# Machine-learning estimates (not calculations)

## AlTa₂N₃ (100) [No. 64]
an ML model of the study of adsorption in HSE06+D4 (starting from r2SCAN's structures) results
HSE06-D4 Ead of F: -2.44 eV

## HfTi₂Si [No. 47]
ML-r2SCAN, quasi-harmonic to first order results
αV/3 at room temperature (r2SCAN): 7.9 ppm/K

## KCa₃SiHO₆ [No. 114]
ML-DFT-r2SCAN results
total (electronic + ionic) dielectric constant: 11.7

## Ga₂SnCl₈ [No. 10]
ML-r2SCAN+rVV10 results
estimated energy band gap: 3.95 eV

## ZnS(110)/InBi interface
ML-DFT-r2SCAN results
γ_int: 0.51 J m⁻²

## AlP(110)/TiPt₈ interface
ML-r2SCAN with HSE06 band edges results
remark: this method failed a lab check
electron barrier height: 0.81 eV

## rock-salt TbAs(100) deposited on tetragonal Ba₄As₂O(001)
ML-r2SCAN+rVV10 results
remark: this method failed a lab check
work of separation per unit area: 0.76 J m⁻²

## Co₇Te₂Rh₁₂ (213) [No. 2]
ML-DFT-r2SCAN results
workfunction: 4.67 eV

## melt-quenched amorphous (SnO₂)₀.₆₄₂(SiO₂)₀.₃₀₅(B₂O₃)₀.₀₅₃
ML-r2SCAN+rVV10 results
remark: a learned potential made the glass
mass density (ρ): 4.85 g/cc

## MnIn₈Si₃Ag₄O₁₆ [No. 25]
ML-r2SCAN+rVV10 results
modulus of rigidity (G): 32.5 GPa

## Cs₂RbSn₂F₇ [No. 12]
ML-DFT-r2SCAN results
effective mass of electrons: 0.89 m_e

## Li5Ge2 [R-3m], Li migration by the interstitial mechanism, path: the easiest
ML-r2SCAN on a learned potential's paths results
migration barrier: 0.19 eV

## Cs₆HgBi₂Cl₄O₅ [No. 2]
ML-r2SCAN+rVV10 results
ΔEf: -1.71 eV atom⁻¹

## a-Fe₅₃Co₁₉Zr₁₃P₁₅ (at.%)
ML-DFT-r2SCAN results
remark: a learned potential made the glass
mass density (ρ): 7.30 g/cc

## melt-quenched amorphous (TiO₂)₀.₇₂₇(Ta₂O₅)₀.₂₁₂(SiO₂)₀.₀₆₁
ML-DFT-r2SCAN results
remark: a learned potential made the glass
ε(0): 23.1

## TlV₄Si₆S₂ (001) [No. 8]
ML-DFT-r2SCAN results
DFT-r2SCAN OH adsorption energy: 0.42 eV

## CrCuMoO7 [Cmcm]
ML-DD-r2SCANH with spin-orbit coupling results
estimated energy band gap: 3.78 eV

## Sr₂PtO₃ [No. 71], neutral Vac_Sr center, strontium-rich environment
ML-DFT-r2SCAN results
formation enthalpy: 6.16 eV

## film of Fe₃Si on a-HfO₂
ML-DFT-r2SCAN results
remark: a learned potential made the glass
work of separation W_sep without relaxation: 1.81 J m⁻²

## Mn₂CrGe [No. 225]
ML-DFT-r2SCAN results
unscreened plasma frequency: 4.35 eV

## bilayer of Al₂Si₄O₁₁
ML-r2SCAN+rVV10 results
remark: this method failed a lab check
separation energy per unit area: 0.239 J m⁻²

## Cr₃Ir [No. 221], one iridium and one chromium atom with their lattice sites swapped, charge: 0
ML-DFT-r2SCAN results
total energy change on exchanging the positions of two nearby atoms: 0.70 eV

## RbNaMgCl4 [P21/c], at 300 K
ML-r2SCAN+rVV10 results
isotopically pure κph: 0.60 W/(m K)

## Rb₃Sr₂PuS₆ [No. 12]
ML-DFT-HSE06 results
estimated energy band gap: 1.72 eV

## Na2MgGeTe4 [I-4], Ba on Te's site, in the growth that favours it most
ML-r2SCAN with HSE06 band edges results
remark: further charges may be stable
formation energy for EF in the middle of the band gap: 2.82 eV

## YAgRh [No. 189]
ML-DFT-r2SCAN results
bulk modulus B: 110 GPa

## bcc Ta, single manganese impurity atom
ML-DFT-r2SCAN results
solution enthalpy referenced to the pure solute element: 0.27 eV

## Pd₂Pt₄Cu₃ (10-12) [No. 156]
ML-DFT (LDA) results
surface energy γ: 2.06 J m⁻²

## NaDyNiWO₆ (001) [No. 4], from the bulk band edges
ML-DFT-HSE06 results
remark: 4f levels left out
ionization potential (IP): 5.89 eV

## Lu₃ZrN₄ [No. 194]
ML-DFT-r2SCAN results
estimated energy band gap: 0.00 eV

## bilayer of PdTeS
ML-r2SCAN+rVV10 results
remark: this method failed a lab check
separation energy per unit area: 0.546 J m⁻²

## FeHP₂O₇ [No. 14]
ML-r2SCAN+U and HSE06 results
total (electronic + ionic) dielectric constant: 7.4